Surrogate-model predictions

Si [Fd-3m], +2 state of Fe on interstitial sites, diamond-cubic; estimated HSE06; migration barrier: 0.79 eV